Values estimated by a neural network for known or invented materials

We ran ML-r2SCAN on BaPrAlGa4GeO11(11-1) surface (Pc) (remark: 4f levels left out) and found that its ionization potential is 5.5 eV.